compound; space group; system; theory; remark; (0/-1) acceptor level above the valence band [eV]
DySbO3; Pnma; copper incorporated on the dysprosium sublattice; ML-DD-RSH-CAM; "further charges may be stable; 4f levels left out"; 0.75
CdSiAs2; I-42d; As vacancy; ML-HSE06 hybrid DFT; further charges may be stable; 0.52
Cu2MgSiTe3S; Cm; P_Te center; ML-HSE06 hybrid DFT; further charges may be stable; 0.18
Li2MgSi; P-43m; Cu_Mg center; ML-HSE06 hybrid DFT; further charges may be stable; 0.00
MgZnGa2PN5; P1; Ga_N center; ML-HSE06 hybrid DFT; further charges may be stable; 2.81
ZnAs2O4; P21/c; Li on Zn's site; ML-HSE06 hybrid DFT; further charges may be stable; 0.69
nordenskiöldine (CaSn(BO3)2); -; N_O center; ML-r2SCAN with HSE06 band edges; further charges may be stable; 3.21
germanium selenide (GeSe); Pnma; N_Se center; ML-r2SCAN+rVV10 with HSE06 band edges; further charges may be stable; 0.13
Ag2CdGeTe2Se2; C2; Li_Ge center; ML-r2SCAN+rVV10 with HSE06 band edges; further charges may be stable; 0.20
La2Zr2O7; C2/m; Mn on Zr's site; ML-HSE06 hybrid DFT; further charges may be stable; 2.43
gallium nitride (GaN); F-43m; Zn_Ga center; ML-DD-RSH-CAM; further charges may be stable; 0.77
RaPb(BO3)2; R-3; N on O's site; ML-r2SCAN with HSE06 band edges; further charges may be stable; 2.27
Ca2ZnN2; I4/mmm; O on N's site; ML-r2SCAN with HSE06 band edges; further charges may be stable; 1.48
CaCo2O4; Pna21; vanadium at the Co position; ML-r2SCAN with HSE06 band edges; further charges may be stable; 2.76
kesterite silver zinc tin sulfide; -; P_S center; ML-r2SCAN+rVV10 with HSE06 band edges; further charges may be stable; 1.05
Bi3AsO7; P1; S_As center; ML-HSE06 hybrid DFT; further charges may be stable; 2.82